Values estimated by a neural network (not simulated directly).

SnO2 (stannic oxide) in P42/mnm, tetragonal, gallium substitutional on tin; ML-r2SCAN meta-GGA (remark: further charges may be stable); transition level above valence band (0/-1) 0.81 eV
Al4SnO4 in Cmc21, orthorhombic, tin vacancy; ML-DD-RSH-CAM (remark: further charges may be stable); transition level above valence band (0/-1) 2.85 eV
SrLa2Al2O7 in I4/mmm, tetragonal, germanium substitutional on oxygen; ML-r2SCAN with HSE06 band edges (remark: further charges may be stable); transition level above valence band (0/-1) 3.15 eV
Cs2Si4SnBiAs6 in C2/m, Ba on Cs's site; ML-r2SCAN+rVV10 with HSE06 band edges (remark: further charges may be stable); transition level above valence band (0/-1) 1.24 eV
BeSiN2 (beryllium silicon nitride) in Pna21, orthorhombic, aluminum substitutional on silicon; ML-r2SCAN with HSE06 band edges (remark: further charges may be stable); transition level above valence band (0/-1) 0.99 eV
RbLi2(BO3)Cl2 in R32, rhombohedral, iron substitutional on lithium; ML-HSE06 hybrid DFT (remark: further charges may be stable); transition level above valence band (0/-1) 5.73 eV
La2TiO5 in Pnma, orthorhombic, nitrogen substitutional on oxygen; ML-HSE06 hybrid DFT (remark: further charges may be stable); transition level above valence band (0/-1) 2.02 eV
InP (indium(III) phosphide) in P63mc, hexagonal, magnesium substitutional on indium; ML-HSE06 hybrid DFT (remark: further charges may be stable); transition level above valence band (0/-1) 0.05 eV
CsSb(PO4)2 in P-3, trigonal, silicon substitutional on antimony; ML-r2SCAN with HSE06 band edges (remark: further charges may be stable); transition level above valence band (0/-1) 2.11 eV
Na2ZnSn5 in Cc, Sn vacancy; ML-r2SCAN with HSE06 band edges (remark: further charges may be stable); transition level above valence band (0/-1) 0.20 eV
LaY3Hf3N8 in Cmc21, orthorhombic, interstitial nitrogen; ML-r2SCAN with HSE06 band edges (remark: further charges may be stable); transition level above valence band (0/-1) 0.85 eV
TeSe4 in Cc, monoclinic, tellurium vacancy; ML-r2SCAN+rVV10 with HSE06 band edges (remark: further charges may be stable); transition level above valence band (0/-1) 0.52 eV
Hf7OsO16 in P1, O on Hf's site; ML-HSE06 hybrid DFT (remark: further charges may be stable); transition level above valence band (0/-1) 1.00 eV
CdZnTe2 in R3m, rhombohedral, lithium substitutional on zinc; ML-r2SCAN+rVV10 with HSE06 band edges (remark: further charges may be stable); transition level above valence band (0/-1) 0.05 eV
SrCaMg2As6N10O4 in P21/c, Li on Sr's site; ML-r2SCAN with HSE06 band edges (remark: further charges may be stable); transition level above valence band (0/-1) 1.00 eV
C2H8N6O2 in Pna21, orthorhombic, oxygen on the nitrogen site; ML-DD-RSH-CAM (remark: further charges may be stable); transition level above valence band (0/-1) 5.46 eV
RhGaTe in Pbca, orthorhombic, gallium vacancy; ML-DD-RSH-CAM (remark: further charges may be stable); transition level above valence band (0/-1) 0.18 eV
Mg8B5N10Cl in Imma, orthorhombic, nitrogen vacancy; ML-DD-RSH-CAM (remark: further charges may be stable); transition level above valence band (0/-1) 5.31 eV
AgGaO2 in I-42d, Ag vacancy; ML-r2SCAN with HSE06 band edges (remark: further charges may be stable); transition level above valence band (0/-1) 0.87 eV
KB3S5 in P1, triclinic, sulfur on the potassium site; ML-DD-RSH-CAM (remark: further charges may be stable); transition level above valence band (0/-1) 1.72 eV
PrAl3C3 in P-6m2, Ni on Al's site; ML-HSE06 hybrid DFT (remark: further charges may be stable; 4f levels left out); transition level above valence band (0/-1) 0.15 eV
Cu2SiSe3 in Cc, monoclinic, gold substitutional on silicon; ML-r2SCAN with HSE06 band edges (remark: further charges may be stable); transition level above valence band (0/-1) 0.27 eV
famatinite InGa3As4, indium on the arsenic site; ML-HSE06 hybrid DFT (remark: further charges may be stable); transition level above valence band (0/-1) 0.67 eV
C18H6Cl6P2O4 in P21/c, Cl vacancy; ML-HSE06 hybrid DFT (remark: further charges may be stable); transition level above valence band (0/-1) 2.82 eV
LiV3O8 (lithium trivanadate) in Cmcm, orthorhombic, lithium on the vanadium site; ML-r2SCAN with HSE06 band edges (remark: further charges may be stable); transition level above valence band (0/-1) 2.14 eV
Ca3MoN4 in Pmn21, C on N's site; ML-r2SCAN with HSE06 band edges (remark: further charges may be stable); transition level above valence band (0/-1) 1.62 eV
GaNbO4 (gallium niobate) in C2/m, monoclinic, bismuth substitutional on oxygen; ML-r2SCAN with HSE06 band edges (remark: further charges may be stable); transition level above valence band (0/-1) 3.61 eV
YTaO4 in P21/c, Fe on Ta's site; ML-HSE06 hybrid DFT (remark: further charges may be stable); transition level above valence band (0/-1) 1.00 eV
BaSc2Si3O10 in P21/m, monoclinic, magnesium substitutional on scandium; ML-DD-RSH-CAM (remark: further charges may be stable); transition level above valence band (0/-1) 2.19 eV
Be2Sn2As3P in C2, monoclinic, gallium substitutional on tin; ML-r2SCAN with HSE06 band edges (remark: further charges may be stable); transition level above valence band (0/-1) 0.00 eV
BeS (beryllium sulphide) in F-43m, cubic, lithium substitutional on beryllium; ML-r2SCAN with HSE06 band edges (remark: further charges may be stable); transition level above valence band (0/-1) 0.79 eV
CuSi in P213, In on Si's site; ML-HSE06 hybrid DFT (remark: further charges may be stable); transition level above valence band (0/-1) 0.21 eV